Dy4Ti3Nb3Sb4S4 [P1] by ML-r2SCAN+rVV10 → plasma frequency 1.94 eV
Zn4Sb3Te [I-42m] by ML-r2SCAN+rVV10 → estimated band gap 0.00 eV
Tm6Zn2Cu3Ru [P4/mmm] by ML-r2SCAN, quasi-harmonic to first order → mean linear thermal expansion at 300 K by r2SCAN 12.4 10⁻⁶/K
FeAu2S2 [I41/amd] by ML-r2SCAN and r2SCAN+rVV10 → electronic permittivity 11.7
amorphous Pd69K18Bi13 oxide by ML-r2SCAN+rVV10 (remark: a learned potential made the glass) → density 5.86 g/cm³
BaSrCaWO6 [Pc], temperature: 300 K by ML-r2SCAN → isotopically pure lattice thermal conductivity 1.63 W/(m K)
GaCu2Sn [P63/mmc] by ML-r2SCAN → bulk modulus 97 GPa
HfTiP [P321] by ML-r2SCAN → plasma frequency 2.38 eV
Sr3GeO [Pnma], Ba_{Sr} defect, at the allowed chemical potentials that minimize its formation energy by ML-r2SCAN+rVV10 with HSE06 band edges (remark: further charges may be stable) → formation energy with Fermi level in mid gap 0.17 eV
a-(B2O3)0.493(SiO2)0.284(ZnO)0.224 by ML-r2SCAN+rVV10 (remark: a learned potential made the glass) → Young's modulus 38.8 GPa
a-SiO2/a-HfO2 (oxide layer: 50% Ce + 50% Tl) by ML-r2SCAN (remark: a learned potential made the glass; this method failed a lab check; the HfO2 is largely crystalline) → threshold shift -0.683 V
a-(SiO2)0.637(GeO2)0.264(Na2O)0.066(B2O3)0.033 by ML-r2SCAN+rVV10 (remark: a learned potential made the glass) → density 2.67 g/cm³